Estimated by a model fitted to DFT

Crystal, Symmetry, Case, Method, Remark, (0/+1) CTL above the VBM [eV]
wurtzite AlN, P63mc, Lu on Al's site next to interstitial C, ML-predicted DFT-HSE06, shallow levels aren't counted, 2.34